non-crystalline W0.9Al0.1OxNy (N/(N+O) = 0.29) / ML-r2SCAN with HSE06's shift (remark: a learned potential made the glass; this method failed a lab check) / estimated optical band gap Eg from the Tauc plot: 3.27 eV
Ni3V2Bi3 (Cmcm), (130) surface / ML-RPBE / ΔE_ads(CH3) at the RPBE level: 0.70 eV
non-crystalline Y91N9 (mass density 2.416 g cm⁻³) / ML-r2SCAN+rVV10 (remark: a learned potential made the glass) / formation energy: -0.14 eV atom⁻¹
film of AuGa2 on Si (111), with Ge segregated at the interface / ML-r2SCAN with HSE06 band edges (remark: this method failed a lab check) / electron Schottky barrier: 0.68 eV
Ta2WSe6 (P63/mcm), (0001) surface / ML-PBEsol / WF: 5.38 eV
non-crystalline Y2O3-WO3 (34.7 mol% WO3, balance Y2O3) / ML-r2SCAN+rVV10 (remark: a learned potential made the glass) / Young's modulus: 97 GPa
In2MoO3 (P3) / ML-r2SCAN / B0: 50.3 GPa
Ba2Cu4AlSi (21-32) (No. 164) / ML-r2SCAN / surface formation energy: 0.89 J m-2
YFe3 (0001) (No. 194) / ML-RPBE / RPBE ΔE_ads(*O): -1.78 eV
amorphous Si0.7Al0.3O1.85/InP / ML-r2SCAN with hybrid band edges (remark: a learned potential made the glass; this method failed a lab check) / conduction band discontinuity (barrier for electrons): 4.25 eV
SnTeF (No. 129) / ML-r2SCAN / estimated Eg: 0.00 eV
NiPd2Ag2 (R-3m) / ML-r2SCAN / Drude plasma energy ħΩ_p: 5.96 eV
amorphous La0.9Sc0.1O1.5/GaN / ML-r2SCAN with hybrid band edges (remark: a learned potential made the glass; this method failed a lab check) / conduction band discontinuity (barrier for electrons): 1.72 eV
Si2BiSe4 (No. 126), hydrogen at an interstitial site (H(i)) / ML-r2SCAN+rVV10 with HSE06 band edges (remark: further charges may be stable) / charge-state transition level (-1/0) referenced to the VBM: 1.17 eV
Rb2LiVS4 (No. 70), T = 300 K / ML-r2SCAN+rVV10 / lattice thermal conductivity without isotope scattering: 0.59 W/(m K)
InTi/amorphous Al2O3 interface / ML-r2SCAN (remark: a learned potential made the glass; this method failed a lab check) / effective metal work function: 3.98 eV